Predictions of a model fitted to DFT for possibly hypothetical materials (not simulated directly).

We ran an ML model of a dielectric-dependent hybrid+SOC on BaTiO3/CaZrO3 on AgTaO3(001) (remark: this method failed a lab check) and found that its conduction band offset (CaZrO3 relative to BaTiO3) is 2.27 eV.

We ran an ML model of a dielectric-dependent hybrid+SOC on a Ca0.5Pb0.5TiO3/La0.5Bi0.5ScO3 heterostructure on a (001) SrZrO3 substrate (remark: this method failed a lab check) and found that its conduction band offset (La0.5Bi0.5ScO3 relative to Ca0.5Pb0.5TiO3) is 1.04 eV.

When a SrZrO3/YLuO3 heterostructure on a (001) KNbO3 substrate is calculated with an ML model of a dielectric-dependent hybrid+SOC (remark: this method failed a lab check), the conduction band offset (YLuO3 relative to SrZrO3) is 1.44 eV.

When a KTaO3/PbTi0.5Ge0.5O3 heterostructure on a (001) SrTiO3 substrate is calculated with an ML model of a dielectric-dependent hybrid+SOC (remark: this method failed a lab check), the conduction band offset (PbTi0.5Ge0.5O3 relative to KTaO3) is 0.50 eV.

We ran an ML model of a dielectric-dependent hybrid+SOC on a La0.5Y0.5ScO3/AgTaO3 heterostructure on a (001) La0.5Y0.5ScO3 substrate (remark: this method failed a lab check) and found that its conduction band offset (AgTaO3 relative to La0.5Y0.5ScO3) is -2.39 eV.

We ran an ML model of a dielectric-dependent hybrid+SOC on a SrHf0.5Ti0.5O3/LaScO3 heterostructure on a (001) KTaO3 substrate (remark: this method failed a lab check) and found that its conduction band offset (LaScO3 relative to SrHf0.5Ti0.5O3) is 1.69 eV.

When a PbTiO3/La0.5Bi0.5GaO3 heterostructure on a (001) LSAT substrate is calculated with an ML model of a dielectric-dependent hybrid+SOC (remark: this method failed a lab check), the conduction band offset (La0.5Bi0.5GaO3 relative to PbTiO3) is 1.28 eV.

When a Sr0.5Ca0.5Hf0.25Sn0.75O3/SrTiO3 heterostructure on a (001) KTaO3 substrate is calculated with an ML model of a dielectric-dependent hybrid+SOC (remark: this method failed a lab check), the conduction band offset (SrTiO3 relative to Sr0.5Ca0.5Hf0.25Sn0.75O3) is -1.13 eV.

We ran an ML model of a dielectric-dependent hybrid+SOC on PbSnO3/LaScO3 on Ba0.5Pb0.5ZrO3(001) (remark: this method failed a lab check) and found that its conduction band offset (LaScO3 relative to PbSnO3) is 2.56 eV.

We ran an ML model of a dielectric-dependent hybrid+SOC on a β-Al0.75In0.5Ga0.75O3/β-In0.25Ga1.75O3 heterostructure on a (001) β-Al0.5Ga1.5O3 substrate (remark: this method failed a lab check) and found that its conduction band offset (β-In0.25Ga1.75O3 relative to β-Al0.75In0.5Ga0.75O3) is -0.18 eV.

We ran an ML model of a dielectric-dependent hybrid+SOC on a LaAl0.75Sc0.25O3/AgSbO3 heterostructure on a (001) SrTiO3 substrate (remark: this method failed a lab check) and found that its conduction band offset (AgSbO3 relative to LaAl0.75Sc0.25O3) is -4.04 eV.

We ran an ML model of a dielectric-dependent hybrid+SOC on a Ba0.5Sr0.5Hf0.25Sn0.75O3/BaSnO3 heterostructure on a (001) Ba0.5Sr0.5Hf0.25Sn0.75O3 substrate (remark: this method failed a lab check) and found that its conduction band offset (BaSnO3 relative to Ba0.5Sr0.5Hf0.25Sn0.75O3) is -1.76 eV.

We ran an ML model of a dielectric-dependent hybrid+SOC on a β-Al2O3/β-Al1.5Ga0.5O3 heterostructure on a (001) β-Al0.5Ga1.5O3 substrate (remark: this method failed a lab check) and found that its conduction band offset (β-Al1.5Ga0.5O3 relative to β-Al2O3) is -0.52 eV.

When a Ba0.5Sr0.5HfO3/La0.5Bi0.5In0.5Y0.5O3 heterostructure on a (001) CaHfO3 substrate is calculated with an ML model of a dielectric-dependent hybrid+SOC (remark: this method failed a lab check), the conduction band offset (La0.5Bi0.5In0.5Y0.5O3 relative to Ba0.5Sr0.5HfO3) is -0.57 eV.

When a BaSn0.25Ti0.75O3/LaGa0.5In0.5O3 heterostructure on a (001) KNbO3 substrate is calculated with an ML model of a dielectric-dependent hybrid+SOC (remark: this method failed a lab check), the conduction band offset (LaGa0.5In0.5O3 relative to BaSn0.25Ti0.75O3) is 1.85 eV.

We ran an ML model of a dielectric-dependent hybrid+SOC on β-Al0.25Ga1.75O3/β-In0.5Ga1.5O3 on β-Al1.25Ga0.75O3(−201) (remark: this method failed a lab check) and found that its conduction band offset (β-In0.5Ga1.5O3 relative to β-Al0.25Ga1.75O3) is -0.51 eV.

We ran an ML model of a dielectric-dependent hybrid+SOC on a β-Al1.25Ga0.75O3/β-Al1.5Ga0.5O3 heterostructure on a (−201) β-Al0.75Ga1.25O3 substrate (remark: this method failed a lab check) and found that its conduction band offset (β-Al1.5Ga0.5O3 relative to β-Al1.25Ga0.75O3) is 0.18 eV.

We ran an ML model of a dielectric-dependent hybrid+SOC on a β-Al0.5Ga1.5O3/β-AlIn0.5Ga0.5O3 heterostructure on a (001) β-In0.25Ga1.75O3 substrate (remark: this method failed a lab check) and found that its conduction band offset (β-AlIn0.5Ga0.5O3 relative to β-Al0.5Ga1.5O3) is -0.12 eV.

We ran an ML model of a dielectric-dependent hybrid+SOC on PbHf0.75Ti0.25O3/LaSc0.75Y0.25O3 on PbSn0.5Ti0.5O3(001) (remark: this method failed a lab check) and found that its conduction band offset (LaSc0.75Y0.25O3 relative to PbHf0.75Ti0.25O3) is 2.22 eV.

When a Sr0.5Pb0.5TiO3/LaScO3 heterostructure on a (001) Sr0.5Pb0.5Zr0.25Ti0.75O3 substrate is calculated with an ML model of a dielectric-dependent hybrid+SOC (remark: this method failed a lab check), the conduction band offset (LaScO3 relative to Sr0.5Pb0.5TiO3) is 2.69 eV.

We ran an ML model of a dielectric-dependent hybrid+SOC on a La0.5Y0.5ScO3/K0.5Na0.5TaO3 heterostructure on a (001) KTaO3 substrate (remark: this method failed a lab check) and found that its conduction band offset (K0.5Na0.5TaO3 relative to La0.5Y0.5ScO3) is -2.52 eV.

When KNbO3/AgSbO3 on SrZr0.25Sn0.75O3(001) is calculated with an ML model of a dielectric-dependent hybrid+SOC (remark: this method failed a lab check), the conduction band offset (AgSbO3 relative to KNbO3) is -1.37 eV.

When Sr0.5Pb0.5Zr0.75Hf0.25O3/Ba0.5Ca0.5TiO3 on BaTiO3(001) is calculated with an ML model of a dielectric-dependent hybrid+SOC (remark: this method failed a lab check), the conduction band offset (Ba0.5Ca0.5TiO3 relative to Sr0.5Pb0.5Zr0.75Hf0.25O3) is -1.33 eV.

We ran an ML model of a dielectric-dependent hybrid+SOC on a PbTiO3/Sr0.5Ca0.5Zr0.25Sn0.75O3 heterostructure on a (001) Sr0.5Ca0.5HfO3 substrate (remark: this method failed a lab check) and found that its conduction band offset (Sr0.5Ca0.5Zr0.25Sn0.75O3 relative to PbTiO3) is 1.38 eV.

We ran an ML model of a dielectric-dependent hybrid+SOC on a LaGa0.25Sc0.75O3/CaSnO3 heterostructure on a (001) AgTa0.25Sb0.75O3 substrate (remark: this method failed a lab check) and found that its conduction band offset (CaSnO3 relative to LaGa0.25Sc0.75O3) is -2.19 eV.

We ran an ML model of a dielectric-dependent hybrid+SOC on a La0.5Y0.5ScO3/PbSnO3 heterostructure on a (001) KTa0.75Nb0.25O3 substrate (remark: this method failed a lab check) and found that its conduction band offset (PbSnO3 relative to La0.5Y0.5ScO3) is -2.63 eV.

We ran an ML model of a dielectric-dependent hybrid+SOC on KTa0.25Sb0.75O3/PbTiO3 on KTa0.75Sb0.25O3(001) (remark: this method failed a lab check) and found that its conduction band offset (PbTiO3 relative to KTa0.25Sb0.75O3) is 1.02 eV.

We ran an ML model of a dielectric-dependent hybrid+SOC on a NaTaO3/CaSnO3 heterostructure on a (001) NaTa0.25Sb0.75O3 substrate (remark: this method failed a lab check) and found that its conduction band offset (CaSnO3 relative to NaTaO3) is 0.42 eV.

We ran an ML model of a dielectric-dependent hybrid+SOC on a KTaO3/LaScO3 heterostructure on a (001) BaSn0.25Ti0.75O3 substrate (remark: this method failed a lab check) and found that its conduction band offset (LaScO3 relative to KTaO3) is 2.56 eV.

We ran an ML model of a dielectric-dependent hybrid+SOC on LaScO3/LaSc0.75Y0.25O3 on LaScO3(001) (remark: this method failed a lab check) and found that its conduction band offset (LaSc0.75Y0.25O3 relative to LaScO3) is 0.15 eV.

When a β-Al0.75Ga1.25O3/β-Al1.5Ga0.5O3 heterostructure on a (010) β-Ga2O3 substrate is calculated with an ML model of a dielectric-dependent hybrid+SOC (remark: this method failed a lab check), the conduction band offset (β-Al1.5Ga0.5O3 relative to β-Al0.75Ga1.25O3) is 0.69 eV.

When a β-In0.25Ga1.75O3/β-Al1.5In0.5O3 heterostructure on a (010) β-Al0.25In0.25Ga1.5O3 substrate is calculated with an ML model of a dielectric-dependent hybrid+SOC (remark: this method failed a lab check), the conduction band offset (β-Al1.5In0.5O3 relative to β-In0.25Ga1.75O3) is 1.04 eV.